# Output of a DFT surrogate for materials that may not exist

amorphous Al0.7Si0.3O1.2N0.3 on monolayer WS2 / ML-r²SCAN with hybrid band edges (remark: a learned potential made the glass; this method failed a lab check) / CBM of Al0.7Si0.3O1.2N0.3 relative to WS2 1.8 eV
Si(110) covered by ErPt2, with Zr segregation / ML-r²SCAN / specific interface energy γi -0.3 J/m²
Tl5NpO6 [C2/m, No. 12] / ML-r²SCAN (remark: without LO-TO splitting) / highest-frequency Γ mode without LO–TO splitting 609 1/cm
monolayer MoSSe (S side down) on Cu3Au(111) / ML-r²SCAN+rVV10 / rigid work of separation 0.8 J/m²
interface of La0.5Y0.5Al0.75Sc0.25O3 with NaSbO3 on KNbO3(001) / an ML model of a dielectric-dependent hybrid + spin-orbit coupling (remark: this method failed a lab check) / VBM of La0.5Y0.5Al0.75Sc0.25O3 relative to NaSbO3 0.5 eV
ZrNi3(0001) on top of AgScSe2(10-10) / ML-r²SCAN+rVV10 (remark: this method failed a lab check) / W_sep 2.1 J/m²
Mg6Cu2Al [Immm, No. 71] / ML-r²SCAN / predicted band-gap energy 0.0 eV
LiCu2TaTe2Se2 [P2], interstitial H / an ML model of the study of a defect (r²SCAN, against HSE06's band edges) (remark: further charges may be stable) / E_f(defect) at EF = (EV + EC)/2 for the most favorable chemical potentials 1.9 eV
MnAu4Al8 [I4/mmm], (001) surface / ML-r²SCAN / specific surface energy 1.1 J/m²
Y2Cu2SnSe5 (10-10) [P63, No. 173], from the bulk band edges / ML-r²SCAN / ionization potential 4.9 eV
YGa3B2 [P6/mmm, No. 191] / ML-r²SCAN / αV/3 at 300 K 15 ×10⁻⁶ K⁻¹
BaNbCdB3F18 [Pmn21, No. 31] / ML-HSE / predicted band-gap energy 6.7 eV
a-Hf0.59B0.41Ox / ML-r²SCAN with HSE06's shift (remark: a learned potential made the glass; this method failed a lab check) / predicted optical band gap (Tauc) 5.8 eV
barium in tungsten at 800 K / ML-r²SCAN / intergranular segregation free energy -3.1 eV
interface of ZnSSe (56.25% Se) with AlGaP (18.75% Al) on AlAs0.375P0.625(001) / ML-HSE06 + spin-orbit coupling (remark: this method failed a lab check) / VBM of ZnS0.4375Se0.5625 relative to Al0.1875Ga0.8125P -0.6 eV
BaPdSe [P-1, No. 2] / ML-r²SCAN / modulus of rigidity (G) 18 GPa